Machine-learning estimates, not calculations

surrogate r2SCAN+rVV10 gives P4/mbm Ta3B2(110) on P-6m2 GaSe(0001) (remark: this method failed a lab check: work of separation) a work of separation of 1.37 J m⁻².
surrogate r2SCAN+rVV10 predicts that a PtSi(011) [Pnma]/PaIr3(100) [Pm-3m] stack has a work of separation of 4.33 J m⁻².
surrogate r2SCAN+rVV10 gives a CoAl(110)/fluorite-structured CoSi2(110) stack (remark: this method has passed no lab check, and failed one on pairs that react) a work of separation of 3.78 J m⁻².
surrogate r2SCAN+rVV10 predicts that a LiH(100) [Fm-3m]/InSe(0001) [R3m] stack has a work of separation of 0.28 J m⁻².
surrogate r2SCAN+rVV10 predicts that a TiRu(100) [Pm-3m]/Bi(0001) [R-3m] stack has a work of separation of 2.36 J m⁻².
surrogate r2SCAN+rVV10 predicts that a CoGa(110) [Pm-3m]/MnPd(001) [P4/mmm] stack has a work of separation of 3.63 J m⁻².
surrogate r2SCAN+rVV10 gives a Ti(0001) [P6_3/mmc]/LaNi2(111) [Fd-3m] stack a work of separation of 2.91 J m⁻².
surrogate r2SCAN+rVV10 predicts that a LaPd3(100) [Pm-3m]/FeCo(110) [Pm-3m] stack has a work of separation of 3.09 J m⁻².
surrogate r2SCAN+rVV10 gives a Sr(001)/GeO2(110) (rutile type) stack (remark: this method failed a lab check: a work of adhesion's change between two substrates) a work of separation of 2.02 J m⁻².
surrogate r2SCAN+rVV10 predicts that Pm-3m TbHg(100) on P63mc AlN(11-20) (remark: this method failed a lab check: work of separation) has a work of separation of 2.85 J m⁻².
surrogate r2SCAN+rVV10 predicts that P6/mmm TaB2(0001) on Fm-3m Rb2SnCl6(111) (remark: this method failed a lab check: work of separation) has a work of separation of 1.59 J m⁻².
surrogate r2SCAN+rVV10 gives a Mo2GaC(10-12) [P6_3/mmc]/NdTe(100) [Fm-3m] stack a work of separation of 1.89 J m⁻².
surrogate r2SCAN+rVV10 gives an AlN(10-10) [P6_3mc]/CuInO2(01-12) [R-3m] stack a work of separation of 1.7 J m⁻².
surrogate r2SCAN+rVV10 gives a NbRu(111) [P4/mmm]/Mo(111) [Im-3m] stack a work of separation of 6.5 J m⁻².
surrogate r2SCAN+rVV10 gives Pbcn AlTaO4(010) on P213 OsSi(110) a work of separation of 1.48 J m⁻².
surrogate r2SCAN+rVV10 predicts that a CaCN2(01-12) [R-3m]/ZnSnF6(01-12) [R-3] stack has a work of separation of 0.74 J m⁻².
surrogate r2SCAN+rVV10 predicts that a Nb3Te(100) [Pm-3n]/HfS3(001) [P2_1/m] stack (remark: this method failed a lab check: work of separation) has a work of separation of 2.32 J m⁻².
surrogate r2SCAN+rVV10 gives P-6m2 ZrTe(11-20) on Pm-3m AuZn(111) a work of separation of 1.75 J m⁻².
surrogate r2SCAN+rVV10 predicts that a TlCl(110) [Pm-3m]/AgLaOS(001) [P4/nmm] stack has a work of separation of 0.83 J m⁻².
surrogate r2SCAN+rVV10 gives Pmn21 WTe2(001) on Pm-3m HfRu(110) a work of separation of 1.62 J m⁻².
surrogate r2SCAN+rVV10 gives a Gd3BiO3(100) [C2/m]/SrWO4(001) [I4_1/a] stack a work of separation of 1.07 J m⁻².
surrogate r2SCAN+rVV10 predicts that a NdCd(100) [Pm-3m]/ZrPtGe(100) [Pnma] stack has a work of separation of 3.7 J m⁻².
surrogate r2SCAN+rVV10 predicts that a Mo2C(010) [Pbcn]/YbSi2(11-21) [P6/mmm] stack has a work of separation of 3.48 J m⁻².
surrogate r2SCAN+rVV10 gives a LiPd(10-11) [P-6m2]/MgSiN2(010) [Pna2_1] stack (remark: this method failed a lab check: work of separation) a work of separation of 1.66 J m⁻².
surrogate r2SCAN+rVV10 predicts that P63/mmc NiSb(10-10) on F-43m CdSe(110) (remark: this method failed a lab check: work of separation) has a work of separation of 0.47 J m⁻².
surrogate r2SCAN+rVV10 gives Ca(001) on MgAl2O4(001) (spinel structure) (remark: this method failed a lab check: a work of adhesion's change between two substrates) a work of separation of 0.6 J m⁻².
surrogate r2SCAN+rVV10 gives P63/mcm Zr5Si3(0001) on P-3m1 CaMg2Sb2(0001) (remark: this method failed a lab check: work of separation) a work of separation of 2.4 J m⁻².
surrogate r2SCAN+rVV10 gives an Ir(111)/wolframite-structured MgWO4(−111) stack (remark: this method failed a lab check: a work of adhesion's change between two substrates) a work of separation of 1.08 J m⁻².
surrogate r2SCAN+rVV10 gives a TiC(100) [Fm-3m]/Ru2B3(10-11) [P6_3/mmc] stack a work of separation of 3.26 J m⁻².
surrogate r2SCAN+rVV10 gives CuPd(110) on C-ended Ti3AlC(111) (antiperovskite structure) (remark: this method has passed no lab check, and failed one on pairs that react) a work of separation of 3.82 J m⁻².
surrogate r2SCAN+rVV10 predicts that a SrO(100) [Fm-3m]/HgCdTe2(100) [P-4m2] [zincblende (110)] stack has a work of separation of 0.43 J m⁻².
surrogate r2SCAN+rVV10 gives a Cs(111) [Im-3m]/MoSe2(0001) [P6_3/mmc] stack (remark: this method failed a lab check: work of separation) a work of separation of 0.53 J m⁻².